Machine-learning estimates, not calculations

Within ML-r2SCAN+rVV10, the NdPt₂(111) (Fd-3m)/ZrAl₃(001) (I4/mmm) interface is found to have a work of separation W_sep of 3.35 J m⁻². Within ML-r2SCAN+rVV10, the Tb(10-10) (P6₃/mmc)/YGa₂(10-11) (P6/mmm) interface is found to have a work of separation W_sep of 2.43 J m⁻². the HfB₁₂(100) (Fm-3m)/ZrS(001) (P4/nmm) interface was studied in ML-r2SCAN+rVV10, where its work of separation W_sep equals 2.56 J m⁻². I4/mcm Co2B(211) on P-3m1 TiTe2(0001) was studied in ML-r2SCAN+rVV10, where its work of separation W_sep equals 1.31 J m⁻². the Ti₃O(10-10) (P-31c)/ZnO(10-10) (P6₃mc) interface was studied in ML-r2SCAN+rVV10 (remark: this method failed a lab check: work of separation), where its work of separation W_sep equals 2.98 J m⁻². Within ML-r2SCAN+rVV10, the Nb(110) (Im-3m)/HoRh(111) (Pm-3m) interface is found to have a work of separation W_sep of 3.76 J m⁻². Within ML-r2SCAN+rVV10, the WTe₂(001) (Pmn2₁)/LaPb₃(111) (Pm-3m) interface is found to have a work of separation W_sep of 0.57 J m⁻². the Pt(111) (Fm-3m)/Li₂ZrF₆(10-10) (P-31m) interface was studied in ML-r2SCAN+rVV10 (remark: this method failed a lab check: work of separation), where its work of separation W_sep equals 0.43 J m⁻². Within ML-r2SCAN+rVV10, the Sc₂C(0001) (P-3m1)/HfSiO₄(100) (I4₁/amd) interface (remark: this method failed a lab check: work of separation) is found to have a work of separation W_sep of 1.97 J m⁻². the Ru(0001) (P6₃/mmc)/MoP(0001) (P-6m2) interface was studied in ML-r2SCAN+rVV10, where its work of separation W_sep equals 5.64 J m⁻². the Hf₂Te(001) (C2/m)/YCuS₂(101) (Pnma) interface was studied in ML-r2SCAN+rVV10 (remark: this method failed a lab check: work of separation), where its work of separation W_sep equals 0.76 J m⁻². Immm Na2PtO2(001) on I-42d ZnSnSb2(101) was studied in ML-r2SCAN+rVV10, where its work of separation W_sep equals 0.66 J m⁻². Fm-3m ScB12(110) on Pnma Sr3SiO(100) was studied in ML-r2SCAN+rVV10 (remark: this method failed a lab check: work of separation), where its work of separation W_sep equals 1.95 J m⁻². the Sc₃InN(100) (Pm-3m)/Pt₂Si(100) (I4/mmm) interface was studied in ML-r2SCAN+rVV10, where its work of separation W_sep equals 3.34 J m⁻². the HfO₂(100) (P4₂/nmc)/BaMg₂P₂(10-11) (P-3m1) interface was studied in ML-r2SCAN+rVV10, where its work of separation W_sep equals 0.96 J m⁻². the CaI₂(0001) (P-3m1)/Ag₃AsS₄(010) (Pmn2₁) interface was studied in ML-r2SCAN+rVV10, where its work of separation W_sep equals 0.21 J m⁻². Within ML-r2SCAN+rVV10, the Nb₃Te₄(10-10) (P6₃/m)/RhSi(100) (P2₁3) interface is found to have a work of separation W_sep of 1.62 J m⁻². Within ML-r2SCAN+rVV10, the Co₂MnGa(110) (Fm-3m)/MoS₂(0001) (R3m) interface (remark: this method failed a lab check: work of separation) is found to have a work of separation W_sep of 0.96 J m⁻². Pm-3m FeNi3(110) on P21/m TaS3(10-1) was studied in ML-r2SCAN+rVV10, where its work of separation W_sep equals 2.33 J m⁻². the WSi₂(110) (I4/mmm)/RuO₂(100) (P4₂/mnm) interface was studied in ML-r2SCAN+rVV10, where its work of separation W_sep equals 2.98 J m⁻². Within ML-r2SCAN+rVV10, Mg(0001) on NaTaO₃(120) (remark: this method failed a lab check: a work of adhesion's change between two substrates) is found to have a work of separation W_sep of 0.9 J m⁻². Within ML-r2SCAN+rVV10, the Cu₃Ge(100) (Pmmn)/Sb(0001) (R-3m) interface is found to have a work of separation W_sep of 0.87 J m⁻². P63/mmc Ru(10-10) on R-3c Ga2O3(01-12) was studied in ML-r2SCAN+rVV10 (remark: this method failed a lab check: work of separation), where its work of separation W_sep equals 2.06 J m⁻². Within ML-r2SCAN+rVV10, Pd(001) on LiTaO₃(11−20) (remark: this method failed a lab check: a work of adhesion's change between two substrates) is found to have a work of separation W_sep of 1.12 J m⁻². Within ML-r2SCAN+rVV10, the Ba₂PCl(10-14) (R-3m)/AuBr(001) (P4₂/ncm) interface is found to have a work of separation W_sep of 0.43 J m⁻². Within ML-r2SCAN+rVV10, the Ta₂Ni(101) (I4/mcm)/MoO₂(100) (P4₂/mnm) interface is found to have a work of separation W_sep of 3.25 J m⁻². P63/mmc TaS2(0001) on R-3m Bi2Te2S(0001) was studied in ML-r2SCAN+rVV10 (remark: this method failed a lab check: work of separation), where its work of separation W_sep equals 0.3 J m⁻². I-4 Cu2ZnGeTe4(001) on Pnma SrZrO3(101) was studied in ML-r2SCAN+rVV10, where its work of separation W_sep equals 1.19 J m⁻². Within ML-r2SCAN+rVV10, the Cu(110) (Fm-3m)/CsICl₂(11-20) (R-3m) interface (remark: this method failed a lab check: work of separation) is found to have a work of separation W_sep of 1.47 J m⁻². the KHgF₃(100) (Pm-3m)/LaAlO₃(10-14) (R-3c) interface was studied in ML-r2SCAN+rVV10, where its work of separation W_sep equals 2.47 J m⁻². the B₆O(01-12) (R-3m)/ZnGeN₂(010) (Pna2₁) interface was studied in ML-r2SCAN+rVV10, where its work of separation W_sep equals 3.56 J m⁻². Within ML-r2SCAN+rVV10, Tl(0001) on GaN(11−20) (remark: this method failed its lab check) is found to have a work of separation W_sep of 0.81 J m⁻².